ML estimates for possibly hypothetical materials

With ML-r2SCAN and r2SCAN+rVV10, we obtain for NaLi5MgTe4 (Cmcm) a static dielectric constant of 10.

With ML-HSE06, we obtain for Ca3AlP3 (Pnma) an estimated E_gap of 1.5 eV.